Estimates, from a fitted model

For each compound: ML-estimated atomic volume [Å³]; ML-estimated bulk modulus [GPa]; ML-estimated fusion temperature [K]; ML-estimated thermal conductivity [W/(cm K)]
Al₂As₃K₂ | 27 32 1251 0.0240
Ga₂Se₄Yb | 25 42 1355 0.0160
Fe₂O₁₀Te₂W | 12.9 80 1176 0.0193
Cr₂O₈Zr | 14.6 53 1190 0.0386
C4H8BaO0.04S6.96 | 15.5 13 522 0.0134
AuClKO₄P | 18.0 24 800 0.0202
Ba₃Ge₃MnO₃ | 22 59 1385 0.0119
FeNi₅Sc₂Si₂ (P4/mbm) | 13.1 160 1493 0.078
Cs₂Na₂O₁₃Sm₄Ta₂ | 15.8 90 1965 0.0122
Ti₀.₄₅W₀.₅₅C | 10.2 340 3103 0.325
Y1.6Tb0.4Mn2S7 | 20 66 1383 0.0151
Ba2SmNbS6 | 25 65 1769 0.0077
CsFeHO₅S | 14.4 34 880 0.0145
Co₂NiSi | 10.8 230 1505 0.311
Ca₂HoO₆Sb | 13.0 150 2420 0.0301
BaF₆Hf | 14.6 50 1140 0.0208
Sr3Li21Te12O16 | 17.2 36 1077 0.0171
CeLi₃Sb₂ | 23 43 1372 0.0224
Co₂Fe₃Tl₂ | 14.4 110 1145 0.095
O₉Rb₃Sc₂Sm₃ | 16.6 90 2025 0.0164
Mg2SnTe5 | 31 29 1015 0.0091
S₂Tb | 20 90 1893 0.0242
BO₄PbZn | 12.0 100 1267 0.0248
Fe₅NaRh₂Si₈Te₂₄ | 28 32 932 0.0119